# ML estimates for real and hypothetical materials (not first-principles results)

La3PtRu3 (space group C2/m) by ML-r²SCAN -> E_form (SOC) -0.4 eV atom⁻¹
Ac(SH)2Br (space group P21/m) by ML-r²SCAN shifted to the HSE06 gap -> photon energy at which the direct absorption coefficient reaches 1 μm⁻¹ 4.6 eV